| formula | method | unrelaxed work of separation W_sep [J/m2] |
|---|---|---|
| monolayer arsenene on Td-WTe2 | ML-r2SCAN+rVV10 | 0.26 |
| monolayer MoSe2 on ZrSiTe | ML-r2SCAN+rVV10 | 0.29 |